Machine-learning estimates, not calculations

surrogate r²SCAN+rVV10 gives CsCl-type YbIn(111)/cubic Ca(111) a separation work of 1.66 J/m2. surrogate r²SCAN+rVV10 predicts that pyrite-type PdAs2(110)/hexagonal NbN(10-12) has a separation work of 3.26 J/m2. surrogate r²SCAN+rVV10 gives orthorhombic YSi(010)/hexagonal Si3N4(10-10) (remark: this method failed a lab check: work of separation) a separation work of 2.46 J/m2. surrogate r²SCAN+rVV10 predicts that P63/mmc Ti(10-10) on Fm-3m Pb(111) has a separation work of 2.41 J/m2. surrogate r²SCAN+rVV10 predicts that tetragonal BaNb4O6(001)/orthorhombic PdGe(011) has a separation work of 1.08 J/m2. surrogate r²SCAN+rVV10 predicts that Os(0001) bonded to MgTiO3(10−14) (ilmenite type) (remark: this method failed a lab check: a work of adhesion's change between two substrates) has an ideal work of separation (W_sep) of 1.39 J/m2. surrogate r²SCAN+rVV10 predicts that Ni(111) bonded to TiO2(100) (rutile structure) (remark: this method failed a lab check: a work of adhesion's change between two substrates) has an ideal work of separation (W_sep) of 1.05 J/m2. surrogate r²SCAN+rVV10 gives CuPd(110) on TiSi2(001) (C49 structure) (remark: this method has passed no lab check, and failed one on pairs that react) an ideal work of separation (W_sep) of 3.7 J/m2. surrogate r²SCAN+rVV10 predicts that hexagonal Ru(0001)/hcp Lu(10-11) has a separation work of 4.17 J/m2. surrogate r²SCAN+rVV10 predicts that Im-3m Ta(100) on Pm-3m TbMg(110) has a separation work of 2.51 J/m2. surrogate r²SCAN+rVV10 predicts that Pm-3n Mo3Ge(100) on I4/mcm Nb5Si3(100) has a separation work of 4.49 J/m2. surrogate r²SCAN+rVV10 gives hexagonal HfB2(10-11)/γ-Li3PO4(101) (remark: this method failed a lab check: work of separation) a separation work of 0.81 J/m2. surrogate r²SCAN+rVV10 gives L12 Ni3Si(100)/hexagonal MnSb(10-11) a separation work of 3.44 J/m2. surrogate r²SCAN+rVV10 predicts that C2/m Ni3Sn4(100) on Im-3m V(110) has a separation work of 3.69 J/m2. surrogate r²SCAN+rVV10 predicts that fcc Th(100)/tetragonal Mo5Si3(110) has a separation work of 3.19 J/m2. surrogate r²SCAN+rVV10 predicts that Pm-3m ThRh3(110) on Fd-3m ZnAl2O4(110) (remark: this method failed a lab check: work of separation) has a separation work of 2.03 J/m2. surrogate r²SCAN+rVV10 predicts that tetragonal Zr2Ni(101)/cubic YbHg(100) has a separation work of 2.61 J/m2. surrogate r²SCAN+rVV10 predicts that C15 PrMg2(111)/cubic RuAl(110) has a separation work of 3.15 J/m2. surrogate r²SCAN+rVV10 predicts that tetragonal Zr2Si(001)/tetragonal InGaSb2(100) [zincblende (110)] (remark: this method failed a lab check: work of separation) has a separation work of 2.34 J/m2. surrogate r²SCAN+rVV10 gives Fd-3m YRh2(100) on I4/mcm Ta2B(001) a separation work of 4.45 J/m2. surrogate r²SCAN+rVV10 gives tetragonal Pt3Ge(112)/tetragonal SnO(001) (remark: this method failed a lab check: work of separation) a separation work of 1.77 J/m2. surrogate r²SCAN+rVV10 gives P63/mmc Re(10-11) on Pm-3m HfIr3(110) a separation work of 6.08 J/m2. surrogate r²SCAN+rVV10 gives tetragonal ScPO4(110)/cubic SrTiO3(100) a separation work of 0.65 J/m2. surrogate r²SCAN+rVV10 predicts that trigonal HfS2(0001)/cubic C(100) has a separation work of 1.56 J/m2. surrogate r²SCAN+rVV10 gives orthorhombic Cu3Sn(100)/orthorhombic IrGe(001) a separation work of 2.48 J/m2. surrogate r²SCAN+rVV10 gives rutile CoF2(101)/tetragonal CdAs2(110) a separation work of 0.69 J/m2. surrogate r²SCAN+rVV10 gives cubic YB12(110)/monoclinic Pd7Se2(001) a separation work of 3.01 J/m2. surrogate r²SCAN+rVV10 gives cubic Sc3InN(110)/tetragonal VNi3(112) a separation work of 2.88 J/m2. surrogate r²SCAN+rVV10 gives CoAl(110) on CaSnO3(001) (orthorhombic perovskite structure) (remark: this method failed a lab check: a work of adhesion's change between two substrates) an ideal work of separation (W_sep) of 2.38 J/m2. surrogate r²SCAN+rVV10 predicts that trigonal BaMg2Bi2(10-11)/TiSi2-type RuAl2(111) has a separation work of 1.41 J/m2. surrogate r²SCAN+rVV10 predicts that P4/nmm TaMoN(001) on I4/mmm Sr4As2O(101) (remark: this method failed a lab check: work of separation) has a separation work of 0.86 J/m2. surrogate r²SCAN+rVV10 gives β-Ta2N(10-10)/fcc Ag(100) a separation work of 2.41 J/m2.